Estimates, from a fitted model

ML-estimated hardness [GPa]
Nb2N3 | 21
Hf4MgC3 | 10
ordered Ba0.5Sr0.5AgVS4 | 1.9
Ti13S24 | 1.7
strontium bromate (space group Pa-3, no. 205) | 1.9
LiAl0.23Zn0.77 (space group Fd-3m, no. 227) | 2.2
FeSn3F15 | 2.5
Ti0.7Au0.3 | 3.8